Calculated results with some random noise added

[approximate HSE06] quartz (SiO2) in P3221, F on O's site next to a vacancy of O: thermodynamic 0/-1 level above the valence band = 4.71 eV
[approximate HSE06] hafnon, HfSiO4, complex of a Ti_Hf substitution and a vacancy on the O site: thermodynamic +2/+1 level above the valence band = 2.81 eV